formula; symmetry; case; functional; result
monoclinic LiSr2AgB2S6; P2_1/c, No. 14; -; ML-r²SCAN; crystal binding energy relative to isolated atoms 4.5 eV/atom
orthorhombic strontium cobaltite (SrCoO3); Cmcm, No. 63; -; ML-r2SCAN+U; energy offset of the next same-spin conduction band 0.0 eV
monoclinic Na3MoAs3; C2/m, No. 12; -; ML-r²SCAN; electronic DOS g(E_F) 0.24 per eV per atom
monoclinic Ba2PtGa3; Cm, No. 8; -; ML-r²SCAN; reflectance at 650 nm 52 %
Mo12NiSi3; Fm-3; -; ML-r²SCAN; T_lum (film thickness 10 nm) 12 %
SrY2Mg2Zn2O8; Fd-3m; -; ML-HSE; optical reflectivity at photon energies below E_g 0.09
orthorhombic Ba2AsS10(001); P2_12_12, No. 18; from the bulk band edges; ML-r2SCAN+rVV10; electron affinity χ 4.1 eV
cubic Ta2Rh6Si; Fm-3m, No. 225; -; ML-r²SCAN; single-crystal elastic constant C11 376 GPa